# Properties predicted by machine learning for materials that may not exist (not calculations)

Al4ErRbCTeSe5 (Cm) by ML-r2SCAN (remark: 4f levels left out) => estimated energy band gap 2.02 eV
BaGe2P2 (P4_2mc), P-site N (NP) by ML-DD-RSH-CAM (remark: further charges may be stable) => (+1/0) CTL above the VBM 0.01 eV
AuAgCu (P2_1/m), neutral vacancy on the Cu sublattice (VCu), Cu-rich by ML-r2SCAN => formation energy 0.50 eV
trigonal MgBr2(0001)/rock-salt HoN(100) by ML-r²SCAN+rVV10 with HSE06 band edges (remark: 4f levels left out) => valence-band offset (film minus the substrate) -4.44 eV
SnAg4GaAsO7 (Cc) by ML-r²SCAN+rVV10 => G-modulus 28.0 GPa
(061) RhTcThH2 surface (Cmcm) by ML-r2SCAN => surface energy σ 1.44 J m-2
La2MgO4 (P2221) by ML-HSE06 => ε∞ 3.89
β-Al0.75In0.5Ga0.75O3/β-Al0.5Ga1.5O3 on β-In0.25Ga1.75O3(−201) by an ML model of a dielectric-dependent hybrid + SOC (remark: this method failed a lab check) => valence-band offset (first layer minus the second layer) 0.19 eV